Compound & Functional & Remark & Young's modulus [GPa] \\
\hline
glassy In$_{2}$O$_{3}$–BaO–GeO$_{2}$ (43.9 mol% In$_{2}$O$_{3}$, 46 mol% BaO, 10.1 mol% GeO$_{2}$) & ML-r²SCAN+rVV10 & a learned potential made the glass & 66 \\
amorphous Sb25Ge38Sn8S29 & ML-r²SCAN+rVV10 & a learned potential made the glass & 41.4 \\
glassy N$_{53}$Si$_{47}$ (ρ = 2.775 g/cm³) & ML-r²SCAN+rVV10 & a learned potential made the glass & 227 \\
glassy H$_{14}$N$_{41}$Si$_{45}$ (ρ = 2.571 g/cm³) & ML-r²SCAN+rVV10 & a learned potential made the glass & 169 \\
glassy Ga$_{28}$Si$_{72}$ (at.%) & ML-r²SCAN+rVV10 & a learned potential made the glass & 98 \\
amorphous Si75C25 at 2.389 g/cm³ & ML-r²SCAN+rVV10 & a learned potential made the glass & 145 \\
amorphous Bi73Fe27 oxide & ML-r²SCAN+rVV10 & a learned potential made the glass & 47.7 \\
glassy Ge$_{13}$Si$_{19}$Te$_{68}$ (at.%) & ML-r²SCAN+rVV10 & a learned potential made the glass & 18.4 \\